# Machine-learning estimates (not first-principles results)

With ML-r2SCAN, we obtain for Ru with K in solid solution (400 K) a ΔG$_{seg}$ (bulk → GB) of -1.8 eV.
Calculations on O in Ru at 850 K with ML-r2SCAN yield a ΔG$_{seg}$ (bulk → GB) of -1.4 eV.
With ML-r2SCAN, we obtain for Co with Ba in solid solution (800 K) a ΔG$_{seg}$ (bulk → GB) of -2.2 eV.
With ML-r2SCAN, we obtain for Ni with Br in solid solution (700 K) a ΔG$_{seg}$ (bulk → GB) of -1.3 eV.
With ML-r2SCAN, we obtain for Cu with Te in solid solution (900 K) a ΔG$_{seg}$ (bulk → GB) of -0.9 eV.
Calculations on Ir with P in solid solution (600 K) with ML-r2SCAN yield a ΔG$_{seg}$ (bulk → GB) of -1.8 eV.
With ML-r2SCAN, we obtain for Ni in Ta at 550 K a ΔG$_{seg}$ (bulk → GB) of -1.3 eV.
With ML-r2SCAN, we obtain for Al with O in solid solution (900 K) a ΔG$_{seg}$ (bulk → GB) of -0.3 eV.
With ML-r2SCAN, we obtain for silicon in hexagonal close-packed cobalt at 650 K a ΔG$_{seg}$ (bulk → GB) of -0.3 eV.
With ML-r2SCAN, we obtain for Mg in Co at 500 K a ΔG$_{seg}$ (bulk → GB) of -0.5 eV.
Calculations on Hg in Al at 400 K with ML-r2SCAN yield a ΔG$_{seg}$ (bulk → GB) of -0.5 eV.
Calculations on Ti with O in solid solution (450 K) with ML-r2SCAN yield a ΔG$_{seg}$ (bulk → GB) of -0.1 eV.
With ML-r2SCAN, we obtain for Cl in Co at 400 K a ΔG$_{seg}$ (bulk → GB) of -1.3 eV.
With ML-r2SCAN, we obtain for O in Cu at 700 K a ΔG$_{seg}$ (bulk → GB) of -0.8 eV.
With ML-r2SCAN, we obtain for Mo with Ba in solid solution (900 K) a ΔG$_{seg}$ (bulk → GB) of -2.5 eV.
Calculations on Ni with K in solid solution (550 K) with ML-r2SCAN yield a ΔG$_{seg}$ (bulk → GB) of -2.0 eV.
With ML-r2SCAN, we obtain for Pd with V in solid solution (600 K) a ΔG$_{seg}$ (bulk → GB) of -0.1 eV.
With ML-r2SCAN, we obtain for Cu with Au in solid solution (900 K) a ΔG$_{seg}$ (bulk → GB) of -0.3 eV.
Calculations on Pt with Fe in solid solution (400 K) with ML-r2SCAN yield a ΔG$_{seg}$ (bulk → GB) of 0.1 eV.
With ML-r2SCAN, we obtain for Pt with V in solid solution (450 K) a ΔG$_{seg}$ (bulk → GB) of 0.0 eV.
Calculations on Pt with Re in solid solution (600 K) with ML-r2SCAN yield a ΔG$_{seg}$ (bulk → GB) of 0.0 eV.
With ML-r2SCAN, we obtain for Zr in Ir at 650 K a ΔG$_{seg}$ (bulk → GB) of -0.8 eV.
With ML-r2SCAN, we obtain for Ti with Au in solid solution (650 K) a ΔG$_{seg}$ (bulk → GB) of -0.3 eV.
With ML-r2SCAN, we obtain for Mo with Pd in solid solution (500 K) a ΔG$_{seg}$ (bulk → GB) of -1.2 eV.
Calculations on Tc in Cu at 400 K with ML-r2SCAN yield a ΔG$_{seg}$ (bulk → GB) of -0.3 eV.
Calculations on La in Mo at 700 K with ML-r2SCAN yield a ΔG$_{seg}$ (bulk → GB) of -2.1 eV.
Calculations on Ir with C in solid solution (850 K) with ML-r2SCAN yield a ΔG$_{seg}$ (bulk → GB) of -1.2 eV.
Calculations on Cu with Hf in solid solution (400 K) with ML-r2SCAN yield a ΔG$_{seg}$ (bulk → GB) of -0.9 eV.
Calculations on C in Al at 900 K with ML-r2SCAN yield a ΔG$_{seg}$ (bulk → GB) of -0.4 eV.
Calculations on Mg in Cu at 550 K with ML-r2SCAN yield a ΔG$_{seg}$ (bulk → GB) of -0.5 eV.
Calculations on Sn in Cu at 400 K with ML-r2SCAN yield a ΔG$_{seg}$ (bulk → GB) of -0.6 eV.
With ML-r2SCAN, we obtain for Pb in Ag at 450 K a ΔG$_{seg}$ (bulk → GB) of -0.3 eV.